Machine-learning estimates, not calculations

formula, case, method, result
4H-SiC, Cl occupying one C site in the first coordination shell of a single Be interstitial, ML-estimated HSE06, binding energy for Cl_C(-1) + Be_i(0) → Cl_C–Be_i(-1) 1.34 eV
corundum (Al2O3), nearest-neighbor pair of interstitial O and substitutional Li on the Al sublattice, ML-HSE06, binding energy (positive if they attract) (between neutral defects) 2.15 eV
c-Si, Sb_Si-Fe_i complex, estimated HSE06, "energy lowering upon pairing, Sb_Si(+1) + Fe_i(0) → Sb_Si–Fe_i(+1) 0 eV"
anatase TiO2, P on O's site next to a vacancy of Ti, ML-HSE06, fixed-charge binding energy (q = -1) 3.15 eV